formula, symmetry, theory, remark, result
SiGe (9.375% Ge)/SiSn (12.5% Sn) heterojunction (substrate: Si(001)), -, ML-HSE06 + SOC, this method failed a lab check, VBO (Si0.90625Ge0.09375 − Si0.875Sn0.125) -0.41 eV
MgPdSe2 (magnesium palladium selenide), P42/mmc, ML-r2SCAN+rVV10, -, "isotropic average of the lattice thermal conductivity tensor at 300 K without isotopic disorder (phonon Boltzmann equation, r2SCAN meta-GGA) 11.6 W/mK"
amorphous Ca0.67Si0.33O1.33, -, ML-r2SCAN with HSE06's shift, a learned potential made the glass; this method failed a lab check, predicted Tauc gap energy ET 5.65 eV
Sc5Sn2O12 (scandium tin oxide), C2/m, ML-r2SCAN, -, plasma frequency 0.77 eV